Ba0.5Sr0.5Sn0.25Ge0.75O3–KNbO3 heterointerface, pseudomorphic on Ba0.5Pb0.5Sn0.5Ti0.5O3(001) by an ML model of a dielectric-dependent hybrid with spin–orbit coupling (remark: this method failed a lab check) => hole barrier from the first layer into the second 0.06 eV
NaSbO3–LaGaO3 heterointerface, pseudomorphic on BaTiO3(001) by an ML model of a dielectric-dependent hybrid with spin–orbit coupling (remark: this method failed a lab check) => hole barrier from the first layer into the second -0.56 eV
β-(Al0.75In0.25)2O3–β-Al1.25In0.5Ga0.25O3 heterointerface, pseudomorphic on β-Al0.25Ga1.75O3(010) by an ML model of a dielectric-dependent hybrid with spin–orbit coupling (remark: this method failed a lab check) => hole barrier from the first layer into the second -0.09 eV
SrZrO3–BaSnO3 heterointerface, pseudomorphic on K0.5Ag0.5TaO3(001) by an ML model of a dielectric-dependent hybrid with spin–orbit coupling (remark: this method failed a lab check) => hole barrier from the first layer into the second 0.18 eV
SrZr0.5Sn0.5O3–La0.5Y0.5Al0.25Sc0.75O3 heterointerface, pseudomorphic on BaTiO3(001) by an ML model of a dielectric-dependent hybrid with spin–orbit coupling (remark: this method failed a lab check) => hole barrier from the first layer into the second -0.75 eV
PbZr0.75Sn0.25O3–Ba0.5Pb0.5ZrO3 heterointerface, pseudomorphic on SrTiO3(001) by an ML model of a dielectric-dependent hybrid with spin–orbit coupling (remark: this method failed a lab check) => hole barrier from the first layer into the second 0.12 eV
β-(Al0.75Ga0.25)2O3–β-(Al0.625Ga0.375)2O3 heterointerface, pseudomorphic on β-Y2O3(−201) by an ML model of a dielectric-dependent hybrid with spin–orbit coupling (remark: this method failed a lab check) => hole barrier from the first layer into the second -0.08 eV
β-(Al0.375Ga0.625)2O3–β-(Al0.625Ga0.375)2O3 heterointerface, pseudomorphic on β-Al0.25Ga1.75O3(010) by an ML model of a dielectric-dependent hybrid with spin–orbit coupling (remark: this method failed a lab check) => hole barrier from the first layer into the second 0.09 eV
Ba0.5Sr0.5Sn0.5Ti0.5O3–NaTa0.5Sb0.5O3 heterointerface, pseudomorphic on KTaO3(001) by an ML model of a dielectric-dependent hybrid with spin–orbit coupling (remark: this method failed a lab check) => hole barrier from the first layer into the second 0.22 eV
β-Al0.5In0.25Ga1.25O3/β-Al1.25In0.5Ga0.25O3 on β-Al0.5In0.5GaO3(010) by an ML model of a dielectric-dependent hybrid with spin–orbit coupling (remark: this method failed a lab check) => hole barrier from the first layer into the second 0.27 eV
BaHf0.75Ge0.25O3–SrSnO3 heterointerface, pseudomorphic on PbHfO3(001) by an ML model of a dielectric-dependent hybrid with spin–orbit coupling (remark: this method failed a lab check) => hole barrier from the first layer into the second 0.27 eV
KNbO3/PbTiO3 on LaInO3(001) by an ML model of a dielectric-dependent hybrid with spin–orbit coupling (remark: this method failed a lab check) => hole barrier from the first layer into the second -0.68 eV